Surrogate-model predictions

{"compound": "o-HfO2", "space_group": "Pca21", "system": "As substituting for Hf and B substituting for Hf side by side", "method": "surrogate HSE06", "remark": "shallow levels aren't counted", "location of ε(0/-2) above the valence band edge [eV]": 3.52}